The numbers that follow are not calculations or measurements: all are machine-learned estimates of what the specified method would give. Some random noise has been added.

The surrogate r2SCAN result for the segregation energy (minimum dopant energy over interface sites minus its energy within the semiconductor) of interstitial Sc located at the Si(001)/Zn (hcp) boundary (remark: an idealized interface) is about -2.4 eV.
For a system consisting of one B atom in place of a host Ge atom at the interface of Ge(110) with an overlayer of HfSi (remark: an idealized interface), the surrogate r2SCAN interface segregation energy (referenced to the dopant inside the semiconductor, negative if the best interface site attracts it) is -1.07 eV.
In surrogate r2SCAN, the segregation energy (negative when the best interface site is more stable than a site inside the semiconductor) associated with substitutional Se on the Si site at the interface of Si(001) with an overlayer of amorphous Y2O3 (remark: an idealized interface; a learned potential made the glass) is -0.8 eV.
The surrogate r2SCAN segregation energy (best interface site versus semiconductor bulk, negative values favour pile-up) for the PdGe (MnP type)/Si(001) interface with the Hf interstitial (remark: an idealized interface) is about -2.9 eV.
The surrogate r2SCAN result for the bulk-to-interface segregation energy of an interstitial Al atom at the Ge(001) face beneath a layer of ZrSi (remark: an idealized interface) is -3.27 eV.
We report the surrogate r2SCAN best-site segregation energy for an interstitial Cr atom at the Ge(001) face beneath a layer of Pt3Sn (remark: an idealized interface) as -2.5 eV.
The surrogate r2SCAN data give the segregation energy (minimum dopant energy over interface sites minus its energy within the semiconductor) for an extra Fe atom between lattice sites at the interface of Pd (fcc) on SiGe(001) (remark: an idealized interface) as -1.0 eV.
For the TiSi2/Ge(001) heterointerface hosting P on the Ge sublattice (remark: an idealized interface), the interfacial segregation energy (energy at the preferred interface site, taking the semiconductor interior as zero) expected from surrogate r2SCAN is -1.37 eV.
Within surrogate r2SCAN, the best-site segregation energy for an extra vanadium atom between lattice sites at the interface of amorphous Zr0.7La0.3O1.85 on Si(001) (remark: an idealized interface; a learned potential made the glass) comes to -0.1 eV.
The segregation energy (negative when the best interface site is more stable than a site inside the semiconductor) obtained with surrogate r2SCAN for the PdCu3/SiGe(110) heterointerface hosting one Co atom in an interstitial position (remark: an idealized interface) is about -1.7 eV.
Applied to an interface between Ca5Ge3 (relaxed from COD 1525750) and SiGe(001) containing one H atom in an interstitial position (remark: an idealized interface), surrogate r2SCAN gives the best-site segregation energy as -1.1 eV.
The segregation energy obtained with surrogate r2SCAN for Mg on the Si sublattice at the interface between TiPt3 and Si(110) (remark: an idealized interface) is -2.89 eV.
The predicted solute segregation energy (energy with the dopant at its preferred interface site less that with it in the semiconductor) for N at a site normally held by Si at the interface between YAu and Si(110) (remark: an idealized interface), using surrogate r2SCAN, is -3.5 eV.
If surrogate r2SCAN is used for an interstitial Mn atom where Pt2Ge (Fe2P type) meets Si(001) (remark: an idealized interface), the resulting interfacial segregation energy (energy at the preferred interface site, taking the semiconductor interior as zero) is about -1.7 eV.
Density functional theory with surrogate r2SCAN puts the bulk-to-interface transfer energy (dopant energy at the best interface site minus that in the semiconductor) for Sb at a site normally held by Si at the buried interface of Pt-covered SiGe(110) (remark: an idealized interface) at about -1.1 eV.
